Approximate values: calculated results with some random noise added.

With approximate r2SCAN+rVV10 with HSE06 band edges, the E$_{v}$(bottom layer) - E$_{v}$(top layer) for BN on ZrNBr (remark: this method failed a lab check: barrier for holes) is -0.20 eV.
This section concerns Co interstitial migration in corundum Al$_{2}$O$_{3}$ (R$\bar{3}$c, No. 167, singly positive, unpaired electrons: 2), whose upper bound on the 3D migration barrier in approximate r²SCAN is about 3.3 eV.
For reference, the approximate r²SCAN segregation energy from bulk Ge for substitutional In on Ge or Si sites at the Ge/Si$_{0.25}$Ge$_{0.75}$(001) interface (0.79 x 10^14 cm^-2) (remark: the alloy is an ordered stand-in) is about 0.04 eV.
Modelling the Y–Nb complex ($\mathrm{Y_{Zr}}$–$\mathrm{Nb_{Zr}}$) in monoclinic ZrO$_{2}$ (P2$_{1}$/c, No. 14) with approximate HSE06, one finds that the E$_{b}$ (Fermi level in the middle of the gap, energy cost of separating the pair) is about -0.1 eV.
